| crystal | space group | system | functional | remark | energy of formation for net charge -1 with the electron chemical potential at the VBM [eV] |
|---|---|---|---|---|---|
| monoclinic Ac2Si2O7 | P2_1/c | interstitial hydrogen atom (H_i), at the defect's most favorable μ limit | ML-r2SCAN with HSE06 band edges | further charges may be stable | 5.86 |
| calcium monoaluminate-II | - | interstitial hydrogen atom (H_i), at the defect's most favorable μ limit | ML-r2SCAN with HSE06 band edges | further charges may be stable | 6.61 |
| monoclinic Cu2SiSe3 | Cc | selenium-site fluorine (FSe), at the defect's most favorable μ limit | ML-r2SCAN with HSE06 band edges | further charges may be stable | 2.70 |
| GeO2 | P3121 | Ge-site Tb, growth conditions most conducive to defect formation | ML-r2SCAN with HSE06 band edges | further charges may be stable | 5.98 |
| MgZnSe2 | P3m1 | interstitial H, in the growth that favours it most | ML-r2SCAN+rVV10 with HSE06 band edges | further charges may be stable | 3.68 |
| tetragonal KZnP (potassium zinc phosphide) | P4/nmm | missing zinc atom (VZn), at the defect's most favorable μ limit | ML-r2SCAN with HSE06 band edges | further charges may be stable | 1.86 |
| orthorhombic Ba2YGaS5 (barium yttrium gallium sulfide) | Cmc2_1 | gallium-on-yttrium antisite (GaY), at the defect's most favorable μ limit | ML-r2SCAN+rVV10 with HSE06 band edges | further charges may be stable | 3.65 |
| orthorhombic barium difluoride | Pnma | barium-site promethium (PmBa), at the defect's most favorable μ limit | ML-r2SCAN with HSE06 band edges | further charges may be stable | 9.74 |